Learned estimates of DFT results for possibly hypothetical materials (not first-principles results):

## 1L MoTe2 contacted by Sb (01-12)
ML-r²SCAN+rVV10 with HSE06 band edges results
remark: this method failed a lab check
Schottky barrier Φn: 0.53 eV

## 1L PtTe2 contacted by AuIn2 (111)
ML-r²SCAN+rVV10 with HSE06 band edges results
remark: this method failed a lab check
Schottky barrier Φn: 0.70 eV

## 1L ZrS3 contacted by Au (110)
ML-r²SCAN+rVV10 with HSE06 band edges results
remark: this method failed a lab check
Schottky barrier Φn: 0.11 eV

## 1L phosphorene contacted by TiS2
ML-r²SCAN+rVV10 with HSE06 band edges results
remark: this method failed a lab check
Schottky barrier Φn: 1.31 eV